Estimated by a model fitted to DFT

CaF2 in Fm-3m, Sc on the Ca sublattice paired with Ni at an interstitial site at nearest-neighbour distance
functional: surrogate HSE06
remark: shallow levels aren't counted
energy of the +1/0 transition above the valence band top: 7.87 eV

hexagonal BN, Li_B substitutional defect as a nearest neighbour of C at an interstitial site
functional: ML-estimated HSE06
remark: shallow levels aren't counted
-1/-2 level, VBM-referenced: 4.45 eV

4H-SiC in P63mc, P on Si's site next to a vacancy of C
functional: ML-predicted HSE06
remark: shallow levels aren't counted
+2/+1 charge-state transition energy above the VBM: 0.97 eV

ferroelectric orthorhombic HfO2, As_O-W_Hf pair
functional: ML-HSE06
remark: shallow levels aren't counted
E(-3/-4) − E_VBM: 5.39 eV

diamond cubic Si in Fd-3m, complex formed by a vanadium interstitial defect and a manganese interstitial defect
functional: surrogate HSE06
remark: shallow levels aren't counted
ε(2+/+) − Ev: 0.49 eV

β-Ga2O3, Li interstitial with a vacancy on the Ga sublattice as its nearest neighbour
functional: estimated HSE06
remark: shallow levels aren't counted
ε(-1/-2) referenced to the valence band edge: 1.71 eV

α-quartz SiO2, C on the Si sublattice as a nearest neighbour of the P-on-O substitution
functional: ML-HSE06
remark: shallow levels aren't counted
location of ε(+2/+1) above the valence band edge: 1.45 eV

HfZrO4 in Pc, Mn at a site normally held by Hf next to substitutional La on the Zr site, an ordered alloy
functional: ML-predicted HSE06
remark: shallow levels aren't counted
location of ε(0/-1) above the valence band edge: 1.24 eV

β-Si3N4, substitutional Mg on the Si site adjacent to one Ga atom in place of a host N atom
functional: surrogate HSE06
remark: shallow levels aren't counted
+4/+3 level, VBM-referenced: 0.3 eV

wurtzite AlN in P63mc, one Mg atom in place of a host Al atom paired with Na substituting for Al at nearest-neighbour distance
functional: ML-HSE06
remark: shallow levels aren't counted
thermodynamic charge transition level (-1/-2) from the valence band: 1.69 eV

α-Al2O3 in R-3c, Hf_Al substitutional defect paired with one Sr atom in place of a host Al atom at nearest-neighbour distance
functional: ML-predicted HSE06
remark: shallow levels aren't counted
+1/0 level relative to the VBM: 0.81 eV

bulk 2H-WSe2, Ge_W substitution next to Ta in place of one W atom
functional: ML-HSE06
remark: shallow levels aren't counted
E(0/-1) − E_VBM: 0.06 eV